Values estimated by a neural network (not simulated directly):

ML-r2SCAN+rVV10 run on Cs₂AgYBr₄Cl₂ in I4/mmm, (0 0 1) surface finished: surface energy = 0.2 J/m2